# Properties predicted by machine learning for possibly hypothetical materials (not simulated directly)

Within ML-DFT-HSE06, C20H28CoK2O26 (space group P-1) is found to have a predicted E_gap of 3.47 eV.